Machine-learning estimates, not calculations

Al(110)/MgAl2O4(100) stack
functional: ML-r2SCAN+rVV10
remark: this method failed a lab check: work of separation
ideal work of separation (W_sep): 1.9 J/m^2

Mo(110) on SnO2(101) (rutile structure)
functional: ML-r2SCAN+rVV10
remark: this method failed a lab check: a work of adhesion's change between two substrates
separation work: 3.83 J/m^2

Pt(001) on top of trigonal boria-structured B2O3(01−11)
functional: ML-r2SCAN+rVV10
remark: this method failed a lab check: a work of adhesion's change between two substrates
separation work: 0.36 J/m^2

K(100)/Bi2Ru2O7(100) stack
functional: ML-r2SCAN+rVV10
ideal work of separation (W_sep): 2.06 J/m^2

TaNi3(001)/Cu3Ge(001) stack
functional: ML-r2SCAN+rVV10
ideal work of separation (W_sep): 4.01 J/m^2

AuZn(100)/Ni3S2(10-11) stack
functional: ML-r2SCAN+rVV10
ideal work of separation (W_sep): 1.79 J/m^2

NbAs2(20-1)/ZrB2(0001) stack
functional: ML-r2SCAN+rVV10
ideal work of separation (W_sep): 3.84 J/m^2

Pm-3m Ni3Ge(111) on P-6m2 WC(11-20)
functional: ML-r2SCAN+rVV10
ideal work of separation (W_sep): 4.19 J/m^2

Sn(100)/Ag(100) stack
functional: ML-r2SCAN+rVV10
ideal work of separation (W_sep): 1.62 J/m^2

Fm-3m GdSb(100) on P6/mmm LaGa2(10-12)
functional: ML-r2SCAN+rVV10
ideal work of separation (W_sep): 1.81 J/m^2

Ta2N(11-2-1)/Mo5Ge3(110) stack
functional: ML-r2SCAN+rVV10
ideal work of separation (W_sep): 3.88 J/m^2

Pnma Pd3B(010) on P42/n Ag4SiO4(111)
functional: ML-r2SCAN+rVV10
remark: this method failed a lab check: work of separation
ideal work of separation (W_sep): 1.61 J/m^2

BeS(110)/SnO2(101) stack
functional: ML-r2SCAN+rVV10
ideal work of separation (W_sep): 2.03 J/m^2

PtGe(001)/GdVO4(110) stack
functional: ML-r2SCAN+rVV10
remark: this method failed a lab check: work of separation
ideal work of separation (W_sep): 0.86 J/m^2

Fm-3m ZrO2(111) on R-3m MgB9N(0001)
functional: ML-r2SCAN+rVV10
ideal work of separation (W_sep): 1.34 J/m^2

Pm-3m SrMg(111) on Pnma SrCaSi(100)
functional: ML-r2SCAN+rVV10
remark: this method failed a lab check: work of separation
ideal work of separation (W_sep): 1.08 J/m^2

CuPd(110) on Al-ended Ta2AlC(0001) (211 MAX structure)
functional: ML-r2SCAN+rVV10
remark: this method has passed no lab check, and failed one on pairs that react
separation work: 4.18 J/m^2

NbGe2(0001)/Ti6O(0001) stack
functional: ML-r2SCAN+rVV10
ideal work of separation (W_sep): 4.74 J/m^2

P4/mmm FePd(101) on P-4m2 HgCdTe2(100) [zincblende (110)]
functional: ML-r2SCAN+rVV10
remark: this method failed a lab check: work of separation
ideal work of separation (W_sep): 1.56 J/m^2

ZrS(001)/Ga2AsP(001) [zincblende (100)] stack
functional: ML-r2SCAN+rVV10
remark: this method failed a lab check: work of separation
ideal work of separation (W_sep): 0.38 J/m^2

I4/mmm In(110) on Pnma Ni2Si(101)
functional: ML-r2SCAN+rVV10
ideal work of separation (W_sep): 2.31 J/m^2

ZnTe(111)B/GaSb(111)A stack
functional: ML-r2SCAN+rVV10
ideal work of separation (W_sep): 1.22 J/m^2

Pm-3m PrMg(110) on F-43m ZnSe(110)
functional: ML-r2SCAN+rVV10
remark: this method failed a lab check: work of separation
ideal work of separation (W_sep): 1.75 J/m^2

Fm-3m Ir(110) on Pm-3m YB6(110)
functional: ML-r2SCAN+rVV10
ideal work of separation (W_sep): 4.33 J/m^2

Pd5B2(100)/VNi3(112) stack
functional: ML-r2SCAN+rVV10
ideal work of separation (W_sep): 3.76 J/m^2

Ni3S2(10-11)/Na(110) stack
functional: ML-r2SCAN+rVV10
ideal work of separation (W_sep): 1.27 J/m^2

CoGa(111)/Nb3S4(10-10) stack
functional: ML-r2SCAN+rVV10
ideal work of separation (W_sep): 2.53 J/m^2

Nb3B4(001)/SrCaGe(100) stack
functional: ML-r2SCAN+rVV10
remark: this method failed a lab check: work of separation
ideal work of separation (W_sep): 1.28 J/m^2

VNi3(112)/RbPrSe2(0001) stack
functional: ML-r2SCAN+rVV10
remark: this method failed a lab check: work of separation
ideal work of separation (W_sep): 0.55 J/m^2

Im-3m Mo(100) on Fd-3m LuIr2(111)
functional: ML-r2SCAN+rVV10
ideal work of separation (W_sep): 4.81 J/m^2

CoPt(101)/BeSiN2(100) stack
functional: ML-r2SCAN+rVV10
remark: this method failed a lab check: work of separation
ideal work of separation (W_sep): 2.67 J/m^2

Pm-3m Ti3AlC(100) on P63/mmc ZrNi3(10-10)
functional: ML-r2SCAN+rVV10
ideal work of separation (W_sep): 3.92 J/m^2